Machine-learning estimates, not calculations

{"formula": "I4/mmm La2BiO2 (103) covered by P63/mcm Y5Si3 (10-10)", "xc": "ML-r²SCAN+rVV10", "W_sep [J/m2]": 1.73}
{"formula": "F-43m GaSb (100) covered by Fd-3m ZnGa2O4 (100)", "xc": "ML-r²SCAN+rVV10", "W_sep [J/m2]": 1.5}
{"formula": "P-3m1 Ta2C (01-11) covered by P-62m Pd2Ge (11-21)", "xc": "ML-r²SCAN+rVV10", "W_sep [J/m2]": 3.31}
{"formula": "I-42m Cu2WS4 (001) covered by Fd-3m LaRh2 (100)", "xc": "ML-r²SCAN+rVV10", "remark": "this method failed a lab check: work of separation", "W_sep [J/m2]": 1.73}